Output of a DFT surrogate for possibly hypothetical materials (not calculations):

Q: What does ML-r2SCAN+rVV10 give for triclinic C28H20Cl6N4 (P-1, triclinic)?
A: The energy separation between the two lowest conduction bands is 0.83 eV.

Q: What does ML-r2SCAN meta-GGA give for tetragonal BeLuV2 (P4/mmm, tetragonal)?
A: The lowest unscreened intraband plasma energy over electric-field directions is 2.32 eV.

Task: estimate the ML-r2SCAN meta-GGA result for orthorhombic In3Cu2Si5Au5 (Cmc2_1, orthorhombic).
Answer: ε″ (interband, 0.75 eV) 53

Task: estimate the ML-r2SCAN meta-GGA result for monoclinic Rh4Ni19Co14In2Zn (C2, monoclinic).
Answer: Young's modulus of elasticity 226 GPa